| compound | symmetry | system | theory | remark | result |
|---|---|---|---|---|---|
| bcc Cr | - | Y as a dilute alloying solute | ML-r2SCAN meta-GGA | - | heat of solution from its element 3.2 eV |
| La2Ba3Sb4 | No. 11 | Y on the Ba site (Y(Ba)), in the growth that favours it most | ML-r2SCAN with HSE06 band edges | further charges may be stable | formation energy with Fermi level in mid gap 0.3 eV |
| ScTl3H8C11N6 | No. 8 | - | ML-r2SCAN, over all directions | - | mean electron mass 1.6 m_e |
| a-Si0.59S0.25Sb0.16 | - | - | ML-r2SCAN with HSE06's shift | a learned potential made the glass; this method failed a lab check | predicted Tauc gap 1.1 eV |
| B3H16Cd2N2O14S3 | No. 2 | - | ML-r2SCAN+rVV10 | - | mean electron mass 0.8 m_e |
| Mo2Cu3TaO12F6 | No. 2 | F vacancy (V(F)) | ML-HSE06 hybrid DFT | further charges may be stable | transition level above valence band (+1/0) 1.5 eV |
| a-Si0.6Ti0.37Y0.03O1.98 | - | - | ML-r2SCAN meta-GGA | a learned potential made the glass | formation energy -3.0 eV/atom |
| TiAl(101) on SiO2(001) (α-cristobalite structure) | - | - | ML-r2SCAN+rVV10 with HSE06 band edges | - | electron barrier 2.8 eV |